Estimates, from a fitted model

So the ML-estimated room-temperature resistivity of Er1 Ho1 N4 Nb1 Zr1 is 16 μΩ-cm.